Approximate values from a learned model for real and hypothetical materials (not calculations):

Crystal  Method  Remark  Formation energy per atom (ΔE_f) [eV/atom]
a-Si21.4Y14.4Ti3.1O42.2N18.9  ML-r²SCAN  a learned potential made the glass  -2.65